Learned estimates of DFT results (not simulated directly):

Calculations on Mg2Pt5In (space group Pbam, #55) with ML-r²SCAN yield an imaginary part of the interband dielectric function at 0.75 eV of 37.

With ML-r²SCAN, we obtain for SmPd2Si2 (space group I4/mmm) an imaginary part of the interband dielectric function at 0.75 eV of 34.

Calculations on Ti2TaCr (space group Imma) with ML-r²SCAN yield an imaginary part of the interband dielectric function at 0.75 eV of 52.

Calculations on Ir2AgAu3 (space group R-3m, #166) with ML-r²SCAN yield an imaginary part of the interband dielectric function at 0.75 eV of 72.